Output of a DFT surrogate for materials that may not exist (not first-principles results).

Calculations on B incorporated on the C sublattice in CS₂ (P-3m1) (defect formation energy minimized over growth conditions) with ML-r2SCAN+rVV10 with HSE06 band edges (remark: further charges may be stable) yield a formation energy with Fermi level in mid gap of 0.72 eV.